Machine-learning estimates

Compound  Symmetry  System  Theory  γ_surf [J m-2]
Co4K10O9(112) surface  No. 98  -  ML-r2SCAN meta-GGA  0.43
ScAlGa  Pnma  (100) surface  ML-DFT (PBEsol)  1.48
MgCs2Si4Te8(110) surface  No. 121  -  ML-r2SCAN meta-GGA  0.12
V4Al4CuBa4Cs2Si25(010) surface  No. 1  -  ML-r2SCAN meta-GGA  0.73
Ca7PdTi16O40  Amm2  (001) surface  ML-r2SCAN meta-GGA  1.01
CaNaP(0001) surface  No. 189  -  ML-r2SCAN meta-GGA  0.76
Pt2Re2Nb5(001) surface  No. 139  -  ML-r2SCAN meta-GGA  2.04
MoBiO4Cl(10-2) surface  No. 11  -  ML-r2SCAN meta-GGA  0.22
molybdenum mononitride(10-10) surface  No. 156  -  ML-r2SCAN meta-GGA  2.17
Co4Zn2Sc3(10-1) surface  No. 2  -  ML-r2SCAN meta-GGA  1.79
SbMg2O3F3(100) surface  No. 29  -  ML-r2SCAN meta-GGA  1.09
Hf3O2(0001) surface  No. 194  -  ML-r2SCAN+D4  1.76
MoThB4(150) surface  No. 65  -  ML-r2SCAN meta-GGA  2.33
PtNi2Se6(100) surface  No. 12  -  ML-r2SCAN+rVV10  0.24
Sr3ZnAl4  Pmmn  (010) surface  ML-r2SCAN meta-GGA  0.54
Tl4Bi2Te5  Cm  (010) surface  ML-r2SCAN+rVV10  0.40
Al4SiC2  P3m1  (01-11) surface  ML-r2SCAN meta-GGA  1.26
SnIn5Sr3Ba3(10-1) surface  No. 12  -  ML-r2SCAN meta-GGA  0.52
Sn4MgTe5(110) surface  No. 139  -  ML-r2SCAN+rVV10  0.34
Zr2CoPt7  Cmmm  (010) surface  ML-r2SCAN meta-GGA  1.82
Ir2CaBaSi2(110) surface  No. 99  -  ML-r2SCAN meta-GGA  0.97
monocalcium silicate(100) surface  No. 61  -  ML-r2SCAN meta-GGA  0.97
C7H4O2ClF(011) surface  No. 2  -  ML-r2SCAN+rVV10  0.13
TiAlCsO4(100) surface  No. 216  -  ML-r2SCAN meta-GGA  0.97